# Predictions of a model fitted to DFT for possibly hypothetical materials (not calculations)

trigonal La2BaSb3 (No. 164) / ML-r²SCAN / ρλ figure of merit along the worst transport axis: 35.8 ×10⁻¹⁶ Ω m²
tetragonal Sn5GaIn (No. 123) / ML-r²SCAN / ρλ figure of merit along the worst transport axis: 11.3 ×10⁻¹⁶ Ω m²
Ti4MoPt (P4/mmm) / ML-r²SCAN / ρλ figure of merit along the worst transport axis: 20.2 ×10⁻¹⁶ Ω m²
tetragonal SnAu2Sr3 (No. 123) / ML-r²SCAN / ρλ figure of merit along the worst transport axis: 31.8 ×10⁻¹⁶ Ω m²
hexagonal Sn3Mg6Sr2 (No. 189) / ML-r²SCAN / ρλ figure of merit along the worst transport axis: 73 ×10⁻¹⁶ Ω m²
monoclinic Sn4Ag4Zn3 (No. 12) / ML-r²SCAN / ρλ figure of merit along the worst transport axis: 17.5 ×10⁻¹⁶ Ω m²
tetragonal YInSi3Ni6Pd (No. 119) / ML-r²SCAN / ρλ figure of merit along the worst transport axis: 27.6 ×10⁻¹⁶ Ω m²
tetragonal GaNd8Te (No. 123) / ML-r²SCAN / ρλ figure of merit along the worst transport axis: 27.1 ×10⁻¹⁶ Ω m²